{"compound": "CH3O3PPb", "space_group": "R-3", "method": "ML-r2SCAN+rVV10", "average electron effective mass [m₀]": 1.4}
{"compound": "Au4CuLaCa", "space_group": "I4mm, #107", "method": "ML-r2SCAN", "B0 [GPa]": 83}
{"compound": "GaZn2Ru3", "space_group": "P-1, #2", "method": "ML-r2SCAN", "estimated bandgap [eV]": 0.0}
{"compound": "In(101) on MgWO4(010) (wolframite structure)", "method": "ML-r2SCAN+rVV10", "remark": "this method failed a lab check", "work of separation [J/m2]": 0.4}